Within ML-r²SCAN, TaZn4 (I4/mmm) is found to have a Poisson ratio of 0.283.
Within ML-r²SCAN, CrMn2CoN (P4/mmm) is found to have a states at the Fermi level of 0.514 per eV per atom.